Estimates from a network trained on simulations for possibly hypothetical materials.

| Formula | Space group | Case | Functional | Remark | Result |
|---|---|---|---|---|---|
| Rb3Bi2PuS6 | C2/m | (001) surface | ML-r2SCAN+rVV10 | - | valence band maximum below the vacuum level 2.2 eV |
| orthorhombic CaTiO3(010) covered by tetragonal YSi2(103) | - | - | ML-r2SCAN+rVV10 with HSE06 band edges | this method failed a lab check | n-type SBH 0.3 eV |
| Li3Sn4O12 | P1, no. 1 | - | ML-r2SCAN | - | ΔHf -1.6 eV per atom |
| InHoBr6 | C2, no. 5 | - | ML-HSE06 | 4f levels left out | estimated energy gap 3.8 eV |
| ordered In0.5Ga0.5N | I-42d, no. 122 | indium-site magnesium (Mg_In) | ML-DD-RSH-CAM | further charges may be stable | (-1/0) level relative to the valence band maximum 0.1 eV |
| Mo6AgSe6 bilayer | - | - | ML-r2SCAN+rVV10 | this method failed a lab check | W_sep 0.36 J/m2 |
| orthorhombic K2Se3(010) covered by cubic TbHg(111) | - | - | ML-r2SCAN+rVV10 with HSE06 band edges | this method failed a lab check; 4f levels left out | n-type SBH 0.2 eV |
| CsNbBr3Cl3 | R3m, no. 160 | - | ML-r2SCAN+rVV10 | - | shear modulus μ 7 GPa |
| Rb4GeO4 | Cmcm, no. 63 | oxygen vacancy (V_O) | ML-r2SCAN with HSE06 band edges | further charges may be stable | (0/+1) level relative to the valence band maximum 2.0 eV |
| Ca3Bi4Ag2 | C2/m, no. 12 | (001) surface plane | ML-r2SCAN | - | work function Φ 4.1 eV |
| AsSiSe | C2/m, no. 12 | (100) surface plane | ML-r2SCAN+rVV10 | - | valence band maximum below the vacuum level 5.1 eV |
| Y3NiHfN5 | P-1, no. 2 | neutral nickel vacancy (V_Ni), Ni-rich growth conditions | ML-r2SCAN | - | formation enthalpy 1.7 eV |